Approximate values: calculated results with some random noise added.

For the shift of the electron barrier of a-Mo$_{0.33}$Si$_{0.67}$/Si (contact sample 1, dopant: In_Si, plane 2, site 1, NN: 4 Si), approximate r²SCAN (VASP, relaxed) yields about 0.14 eV.
Using approximate HSE06+SOC, we find that the hole barrier from the first layer into the second for Zn$_{0.4375}$Mg$_{0.5625}$S$_{0.875}$Se$_{0.125}$/Ge, (110) orientation, at the in-plane lattice constant of Ge is -2.53 eV.
The value we adopt for the approximate r²SCAN lowest energy found relative to the nearest pair (charge +1, 4.91 Å apart) of the (Al$_{\mathrm{Zr}}$–V$_{\mathrm{O}}$) defect complex in monoclinic ZrO$_2$ is about 0.93 eV.
Evaluating the transition level below conduction band (+5/+3) for the (S$_{\mathrm{O}}$–Li$_{\mathrm{i}}$) defect complex in β-Ga$_2$O$_3$ (remark: S_O–Li_i(+5) may not be converged) with approximate HSE gives 3.37 eV.
For B incorporated on Ga or In sites at the In$_{0.5}$Ga$_{0.5}$P/GaAs(001) heterojunction interface (impurity sheet density 1.56×10¹⁴ cm⁻²), the approximate r²SCAN shift of the band offsets (In0.5Ga0.5P less GaAs) is about -0.01 eV.
Modelling the (Mg$_{\mathrm{Sc}}$–Mg$_{\mathrm{Sc}}$) defect complex in cubic Sc$_2$O$_3$ (Ia$\bar{3}$) with approximate r²SCAN, one finds that the metastable transition level above valence band (-1/-2) is about 0.36 eV.
The table lists the approximate r²SCAN migration barrier (in all three dimensions) for Se migration by the vacancy mechanism in InP (F-43m, zinc-blende, on P's site, paired with a vacancy of P, charge +2) (remark: The guest and the vacancy have formal charges of one sign, so they may repel, and be kept together only by the definition) as about 2.6 eV.
[approximate r²SCAN] The vacancy formation energy for Cu-vacancy-assisted migration of Cu-site Mg in fcc Cu is 1.3 eV.
With approximate HSE, the top of the highest hop in which the guest moves for In-vacancy-assisted migration of In-site Y in bixbyite In$_2$O$_3$ (q=-3) is about 2.46 eV.
For PbI2 on PtTeS (remark: this method failed a lab check: barrier for holes), the hole barrier from the lower sheet into the upper expected from approximate r²SCAN+rVV10 with HSE06 band edges is about 0.1 eV.
Approximate r²SCAN with HSE06 band edges predicts the electron barrier for a ScB$_2$/Ga$_2$AsSb(001) Schottky junction (remark: this method failed its lab check) to be 0.5 eV.
We report the approximate HSE partition energy (inside In0.5Ga0.5P less inside GaAs) for O in place of As or P at the interface of In0.5Ga0.5P on GaAs(001) (1.56×10¹⁴ per cm²) as about -0.47 eV.
We consider Nb on Hf's site next to interstitial O in monoclinic HfO2 (P21/c), for which the approximate r²SCAN binding energy (positive if they attract) (Nb_Hf(+1) + O_i(+1) → Nb_Hf–O_i(+2)) is -0.27 eV.
